Rough figures, taken from calculations and perturbed at random

| compound | system | method | ε(-1/-2) − E_V [eV] |
|---|---|---|---|
| 4H-SiC | Cl on C's site next to Ga on Si's site | approximate HSE06 | 3 |